Surrogate-model predictions

Within ML-HSE06, Lu on Al's site next to S on N's site in wurtzite AlN (remark: shallow levels aren't counted) is found to have a transition level for +1/0 relative to the VBM of 5 eV.

Interstitial Li with the H_i defect as its nearest neighbour in wurtzite GaN (space group P63mc) was studied in estimated HSE06, where its reaction energy gain for H_i(-1) + Li_i(+1) → H_i–Li_i(0) equals 1.02 eV.

Within surrogate HSE06, a complex of a Sc_Hf substitution and Ta in place of one Hf atom in polar orthorhombic HfO2 is found to have a binding energy (positive if they attract) (Sc_Hf(0) + Ta_Hf(+1) → Sc_Hf–Ta_Hf(+1)) of 0.1 eV.

Within ML-predicted r2SCAN, Zn on C moving with a neighbouring V_C, q = -1 in SiC (space group P63mc) (4H) is found to have a hopping barrier for long-range diffusion of 4.52 eV.

Within surrogate r2SCAN, the Se interstitial, q = -2 in InGaZnO4 (ordered crystalline) is found to have an activation energy for migration of 1.11 eV.

Within ML-predicted HSE06, a potassium atom at an interstitial site beside hafnium at a boron site in hexagonal BN (remark: shallow levels aren't counted) is found to have a depth of the +2/+1 level below the CBM of 2.76 eV.

The Sc-on-Hf substitution next to the La-on-Zr substitution in HfZrO4 (space group Pc) (an ordered alloy) was studied in ML-estimated HSE06, where its binding energy for E_F pinned at the host's own trapped hole's level equals 0.94 eV.

Within ML-estimated HSE06, a missing In atom paired with an O interstitial in In0.5Ga0.5As, with In and Ga in alternate (001) planes (the real alloy is mostly random) (remark: shallow levels aren't counted) is found to have a E(0/-1) − E_VBM of 0.16 eV.

The nearest-neighbour pair of an empty O lattice site and P on the In sublattice in bixbyite In2O3 was studied in ML-predicted HSE06, where its charge-conserving binding energy for P_In(+1) + v_O(+1) → P_In–v_O(+2) equals 1.17 eV.

Within ML-predicted r2SCAN, the Sb_B-V_B pair in the +1 charge state in BAs (zinc-blende) is found to have an activation energy for migration of 4.38 eV.

The -1 state of interstitial H in SiO2 (space group P3221) (α-quartz) was studied in ML-estimated HSE06, where its diffusion barrier equals 0.73 eV.

Within ML-estimated HSE06, the S_O-Be_i pair in β-Ga2O3 (remark: shallow levels aren't counted) is found to have a E(+4/+2) − E_VBM of 1.1 eV.

Within ML-predicted HSE06, C on the In sublattice with Na at a site normally held by In as its nearest neighbour in cubic InP (space group F-43m) (remark: shallow levels aren't counted) is found to have a position of the +1/0 level above the VBM of 0.12 eV.

Within ML-HSE06, the 1NN complex of substitutional C on the S site with a single C atom replacing S in bulk 2H-WS2 is found to have a fixed-charge binding energy (q = -1) of 0.92 eV.

Substitutional Sn on the Ga site as a nearest neighbour of Na at a site normally held by Ga in zinc-blende GaP was studied in estimated HSE06 (remark: shallow levels aren't counted), where its transition level below conduction band (0/-1) equals 1.93 eV.

Within estimated HSE06, a single Ca atom replacing Ga and Al at a site normally held by Ga on neighbouring sites in zinc-blende GaAs is found to have a Fermi-level-dependent binding energy at the conduction band's bottom of 0.01 eV.

Within ML-predicted HSE06, Cd on W's site next to O on Se's site in 2H-WSe2 (space group P63/mmc) is found to have a binding energy with the Fermi level at the valence band's top of 0.59 eV.

Within surrogate HSE06, a W atom occupying a Zr site paired with a Co interstitial in monoclinic ZrO2 (space group P21/c) is found to have a binding energy (positive if they attract) (W_Zr(0) + Co_i(+1) → W_Zr–Co_i(+1)) of 0.4 eV.

Within surrogate HSE06, Mg on C's site next to interstitial N in diamond (C) (remark: shallow levels aren't counted) is found to have a transition level below conduction band (+1/0) of 3.64 eV.

The Ti_Mo-Li_i complex in bulk 2H-MoS2 was studied in surrogate HSE06, where its defect-pair binding energy for Ti_Mo(-2) + Li_i(+1) → Ti_Mo–Li_i(-1) equals 0.91 eV.

Substitutional Be on the La site as a nearest neighbour of the Ga_Al substitutional defect in rhombohedral perovskite LaAlO3 was studied in ML-HSE06, where its binding energy in the neutral charge state equals 0.11 eV.

Within surrogate r2SCAN, Al-site Nb with an adjacent Al vacancy [-1] in AlAs (zinc-blende) is found to have a migration barrier of 2.13 eV.

A nearest-neighbor pair of substitutional Zr on the Zn sublattice and Se at an O site in wurtzite ZnO (space group P63mc) was studied in ML-estimated HSE06, where its binding energy (positive if they attract) (Fermi level at the conduction band's bottom) equals -0.12 eV.

Within estimated HSE06, a nearest-neighbor pair of a copper interstitial and oxygen on the aluminum site in θ-Al2O3 (space group C2/m) is found to have a complex binding energy for total charge -1 of 3.34 eV.

Within ML-estimated HSE06, a complex of carbon on the silicon site and interstitial cobalt in diamond cubic Si is found to have a binding energy (positive if they attract) (between neutral defects) of 0.08 eV.

Ga on Si's site next to Sc on Ge's site in SiGe, ordered as zinc blende (the real alloy is random) was studied in ML-predicted HSE06, where its binding energy (Fermi level at mid-gap) equals -0.49 eV.

The 1NN complex of the F_O substitutional defect with substitutional W on the Cu site in Cu2O (space group Pn-3m) was studied in estimated HSE06 (remark: shallow levels aren't counted), where its +1/0 charge-state transition energy above the VBM equals 0.22 eV.

The first-neighbour pair formed by the S vacancy and Lu at a site normally held by Zn in zinc-blende ZnS was studied in surrogate HSE06 (remark: shallow levels aren't counted), where its +3/+1 level relative to the VBM equals 0.89 eV.

Migration of interstitial Si in ZnTe (space group F-43m) (zinc-blende, charge -2) was studied in surrogate r2SCAN, where its migration barrier equals 0.88 eV.

In on Ge's site next to interstitial vanadium (V, which isn't a vacancy) in rutile GeO2 (space group P42/mnm) was studied in ML-estimated HSE06, where its E_bind (positive = bound) for neutral pair from neutral constituents equals 3.89 eV.

Within ML-predicted HSE06, Ga on Mg's site next to P on Mg's site in rock-salt MgO is found to have a complex binding energy for total charge +2 of -0.04 eV.

Within ML-predicted r2SCAN, substitutional Fe on the Y sublattice diffusing with a Y vacancy [-3] in YOF (rhombohedral) is found to have a hopping barrier for long-range diffusion of 2.89 eV.